VCoO3 (space group Pnma)
functional: ML-r2SCAN+U and HSE06
high-frequency relative permittivity: 6.55